Formula & Space group & Case & Functional & Remark & Result \\
\hline
tetragonal ZrTi7As2H6N4 & I4/mmm, tetragonal & (101) surface plane & ML-r²SCAN & - & workfunction 3.74 eV \\
tetragonal ordered Ga0.5In0.5P & I-42d, tetragonal & (101) surface plane, from the bulk band edges & ML-r²SCAN & - & valence band maximum below the vacuum level 5.06 eV \\
amorphous Fe75Al15W10 & - & - & ML-r²SCAN & a learned potential made the glass & mass density ρm 8.44 g/cm3 \\
FeB4/InP(110) metal-semiconductor junction & - & - & ML-r²SCAN & - & specific interface energy γi 1.75 J m⁻² \\
tetragonal titanium dioxide (TiO2) & P4_2/mnm, tetragonal & point defect Ni_Ti & ML-HSE06 & further charges may be stable & acceptor ionization energy (0/−) 0.71 eV \\
CaO(100) (Fm-3m) on top of Ba3As2O8(01-12) (R-3m) & - & - & ML-r²SCAN+rVV10 with HSE06 band edges & - & Ev(CaO) - Ev(Ba3As2O8) 1.93 eV \\
orthorhombic Sc-Mn-Ga compound Sc3Mn2Ga6 & Pmmn, orthorhombic & (001) surface plane & ML-r²SCAN & - & surface energy 1.40 J m⁻² \\
orthorhombic strontium gold scandium sulfide (SrAuScS3) & Cmcm, orthorhombic & calculated at 300 K & ML-r²SCAN & - & phonon thermal conductivity of the isotopically pure crystal 1.34 W/m-K \\
orthorhombic tin iridium oxide (Sn4Ir3O14) & Cmmm, orthorhombic & (100) surface plane & ML-RPBE & - & energy of hydrogen adsorption with the revised Perdew–Burke–Ernzerhof (RPBE) functional -1.35 eV \\
ZrGa2/GaSb(110) metal-semiconductor junction & - & - & ML-r²SCAN with HSE06 band edges & this method failed a lab check & n-SBH 0.30 eV \\
monoclinic ThGeTe3 & P2_1/m, monoclinic & (001) surface plane & ML-r²SCAN+D4 & - & valence band maximum below the vacuum level 5.32 eV \\
Y0.9Zn0.1O1.45/SiGe3 insulator-semiconductor interface & - & - & ML-r²SCAN with hybrid band edges & a learned potential made the glass; this method failed a lab check & conduction band discontinuity (Y0.9Zn0.1O1.45 relative to SiGe3) 2.05 eV \\
monoclinic Sr3Si2P4 & P2_1/c, monoclinic & point defect v_P & ML-DD-RSH-CAM & further charges may be stable & E(+/0) - E_VBM 1.71 eV \\
cubic Ru-Nb-Al compound Ru2NbAl & Fm-3m, cubic & (111) surface plane & ML-r²SCAN+rVV10 & - & workfunction 4.26 eV \\
monolayer α-In2Se3 (octahedral In down) on Os(0001) & - & - & ML-r²SCAN+rVV10 & - & unrelaxed work of adhesion 2.54 J m⁻² \\
La4Sc3AlO12 & P-1 & - & ML-HSE06 & - & predicted energy band gap 5.88 eV \\